Properties predicted by machine learning (not calculations):

La₈CoRuPd₂ (space group P2/m, no. 10) / ML-DFT (r2SCAN) / interband ε2 (1.5 eV): 24.4
tetragonal Nb₃B₂(110)/hexagonal Sr(101̄0) junction / ML-r2SCAN+rVV10 / contact potential: 2.20 eV
PrIn₄Ag₂ (space group Cmmm, no. 65) / ML-DFT (r2SCAN) / permittivity at 633 nm (ε2): 24.6
AsTeO₄Br (space group P2₁, no. 4) / ML-DFT (r2SCAN) / size of hydrostatic d: 7.47 pC/N
BaTaAgSb₂ (space group P4/nmm, no. 129) / ML-DFT (r2SCAN) / reflectance (450 nm): 41.2 %
Rb3AgNp2Se6 (space group C2/m) / ML-r2SCAN+rVV10 / largest spin moment within a sphere: 3.10 μB
ScIrS3 (space group R-3m) / ML-r2SCAN+rVV10 shifted to the HSE06 gap / direct absorption at 589 nm: 0.6 per μm
Al3Ga3Pd2RuPt2 (space group P-6m2) / ML-DFT (r2SCAN) / resistivity times mean free path: 15.1 ×10⁻¹⁶ Ω m²